Estimated by a model fitted to DFT

At the ML-predicted r2SCAN+rVV10 level, F-43m Li2AgSb(110) on P63mc BeO(11-20) shows a work of separation of 0.6 J/m². According to ML-predicted r2SCAN+rVV10, cubic Ge(111) with an antifluorite Be₂C(111) overlayer has a work of separation of 1 J/m². According to ML-predicted r2SCAN+rVV10, P63/m Ti3Se4(11-20) on Pm-3n Mo3Ge(100) has a work of separation of 2 J/m². At the ML-predicted r2SCAN+rVV10 level, rhombohedral BaSnF₆(011̄2) with a monoclinic HfTe₃(001) overlayer (remark: this method failed a lab check: work of separation) shows a work of separation of 0.2 J/m². According to ML-predicted r2SCAN+rVV10, ilmenite-type CaSnO₃(011̄2) with a cubic RbAu(110) overlayer has a work of separation of 0.7 J/m². According to ML-predicted r2SCAN+rVV10, Sb(0001) on HfSiO4(101) (zircon structure) (remark: this method failed a lab check: a work of adhesion's change between two substrates) has a work of separation of 0.4 J/m². At the ML-predicted r2SCAN+rVV10 level, cubic ZrRu(100) with a tetragonal FeNi(101) overlayer shows a work of separation of 4.1 J/m². According to ML-predicted r2SCAN+rVV10, rhombohedral Ba₂NF(101̄4) with an orthorhombic SrNbO₃(010) overlayer (remark: this method failed a lab check: work of separation) has a work of separation of 2.8 J/m².